Estimates from a network trained on simulations for real and hypothetical materials:

Y8Sc9Te9CS6 (P4mm) was studied in ML-r²SCAN+rVV10, where its predicted band gap equals 0.00 eV.
Within ML-r2SCAN, Mn₂ScHf₉N₁₂ (No. 12) is found to have a formation energy of -1.76 eV/atom.